{"compound": "inverse perovskite Ti3InN(110)/cubic ScPt3(100) interface", "method": "ML-r2SCAN+rVV10", "remark": "this method failed a lab check", "work of separation [J m-2]": 5.45}
{"compound": "P4/nmm TaMoN(001) on Pnma LaYO3(001)", "method": "ML-r2SCAN+rVV10", "remark": "this method failed a lab check", "work of separation [J m-2]": 1.75}
{"compound": "tetragonal Hf2Si(001)/tetragonal MnIr(101) interface", "method": "ML-r2SCAN+rVV10", "remark": "this method failed a lab check", "work of separation [J m-2]": 5.03}
{"compound": "Fm-3m NbN(100) on P63mc InN(11-20)", "method": "ML-r2SCAN+rVV10", "remark": "this method failed a lab check", "work of separation [J m-2]": 2.11}
{"compound": "I4/mmm TiGa3(112) on P-3m1 PtSe2(0001)", "method": "ML-r2SCAN+rVV10", "remark": "this method failed a lab check", "work of separation [J m-2]": 0.97}
{"compound": "B1 ErAs(100)/tetragonal SnO2(100) interface", "method": "ML-r2SCAN+rVV10", "remark": "this method failed a lab check", "work of separation [J m-2]": 1.20}
{"compound": "P-3m1 MgI2(0001) on I41/a BaMoO4(112)", "method": "ML-r2SCAN+rVV10", "remark": "this method failed a lab check", "work of separation [J m-2]": 0.27}
{"compound": "Cmcm CrB(111) on I4/mmm Hf3Te2(001)", "method": "ML-r2SCAN+rVV10", "remark": "this method failed a lab check", "work of separation [J m-2]": 0.81}